Task: estimate the ML-r²SCAN with HSE06 band edges result for Li at the Mg position (Li_Mg) in Mg₂P₂O₇ (magnesium pyrophosphate) (C2/c) (remark: further charges may be stable).
Answer: acceptor level (−/0) above Ev 2.0 eV

Task: estimate the ML-HSE06 result for a S monovacancy (V_S) in Na₄SSe₄W (P1̄) (remark: further charges may be stable).
Answer: acceptor level (−/0) above Ev 1.9 eV

Task: estimate the ML-HSE06 result for Sb on Ge's site in Ge3N4 (P31c) (remark: further charges may be stable).
Answer: acceptor level (−/0) above Ev 3.1 eV

Task: estimate the ML-r²SCAN with HSE06 band edges result for Mg at the La position (Mg_La) in Ba₂LaS₆Ta (P2₁/c) (remark: further charges may be stable).
Answer: acceptor level (−/0) above Ev 0.4 eV